Surrogate-model predictions

When the As_Zr-N_O complex in monoclinic ZrO2 in P21/c is calculated with estimated HSE06, the charge-conserving binding energy for As_Zr(+1) + N_O(+4) → As_Zr–N_O(+5) is 0.42 eV.

We ran ML-predicted HSE06 on the first-neighbour pair formed by the C_O substitutional defect and substitutional Ag on the In site in bixbyite In2O3 and found that its binding energy associated with Ag_In(-2) + C_O(+6) → Ag_In–C_O(+4) is 4.41 eV.

When substitutional N on the O site in the first coordination shell of Si at a site normally held by Ti in anatase TiO2 in I41/amd is calculated with estimated HSE06, the binding energy, neutral complex from neutral partners is 0.35 eV.

When the F_i-Ni_i pair in polar orthorhombic HfO2 in Pca21 is calculated with estimated HSE06, the binding energy with the Fermi level at mid-gap is 0.51 eV.

We ran ML-predicted HSE06 on a complex of cadmium on the aluminum site and lanthanum replacing an aluminum atom in w-AlN and found that its binding energy (positive if they attract) (between neutral defects) is 0.33 eV.

When substitutional Cd on the Si site and substitutional Al on the Si site on neighbouring sites in 4H-SiC in P63mc is calculated with estimated HSE06, the energy gain upon Al_Si(-1) + Cd_Si(-2) → Al_Si–Cd_Si(-3) is -0.91 eV.

When a H_i interstitial beside B at a Mo site in bulk 2H-MoS2 is calculated with ML-estimated HSE06, the complex binding energy, B_Mo(-1) + H_i(+1) → B_Mo–H_i(0) is 1.41 eV.

We ran ML-predicted HSE06 on Si substituting for N next to an extra, interstitial Li atom in orthorhombic Si2N2O and found that its association energy for Si_N(+2) + Li_i(+1) → Si_N–Li_i(+3) is -1.04 eV.

We ran ML-estimated HSE06 on the Bi_Ge-Na_i pair in diamond-cubic Ge in Fd-3m and found that its neutral-state association energy is 0.08 eV.

When substitutional C on the O site paired with the O vacancy at nearest-neighbour distance in cubic Y2O3 in Ia-3 is calculated with ML-HSE06, the binding energy evaluated at the conduction band's bottom is 0.06 eV.

When the nearest-neighbour configuration of one Mg atom in place of a host Al atom and an interstitial Fe atom in rhombohedral LaAlO3 is calculated with estimated HSE06, the neutral-state association energy is 4.12 eV.

When one Ta atom in place of a host Ge atom with interstitial Si as its nearest neighbour in zinc-blende SiGe (an ordered alloy) is calculated with surrogate HSE06, the complex binding energy with E_F at the conduction band's bottom is 0.78 eV.

When the C_i defect and C on the Si sublattice side by side in beta-Si3N4 in P63/m is calculated with surrogate HSE06, the complex binding energy for total charge +1 is 2.74 eV.

We ran ML-estimated HSE06 on the As_P-Zn_In pair in ZB InP and found that its binding energy (positive if they attract) (As_P(0) + Zn_In(-1) → As_P–Zn_In(-1)) is 0.06 eV.

We ran surrogate HSE06 on Ag substituting for Si adjacent to As substituting for Si in diamond cubic Si in Fd-3m and found that its fixed-charge binding energy for Ag_Si(0) + As_Si(+1) → Ag_Si–As_Si(+1) is 0.59 eV.

We ran estimated HSE06 on the Cl_N substitutional defect and Zn on the Ga sublattice side by side in wurtzite GaN and found that its neutral complex dissociation energy is 4.11 eV.